Estimates for ideal, clean interfaces

compound & functional & remark & interface separation energy [J/m²] \\
\hline
V$_{3}$B$_{2}$(201)/Ba$_{2}$ZrO$_{4}$(001) & ML-predicted r²SCAN+rVV10 & this method failed a lab check: work of separation & 1.15 \\
cubic CdSe(110)/InGaSb$_{2}$(100) [zincblende (110)] & ML-predicted r²SCAN+rVV10 & - & 1 \\
Pm-3m FeNi3(110) on P21/m TaSe3(10-2) & ML-predicted r²SCAN+rVV10 & - & 2.36 \\
δ-NbN(100)/ScPtSb(110) & ML-predicted r²SCAN+rVV10 & this method failed a lab check: work of separation & 1.74 \\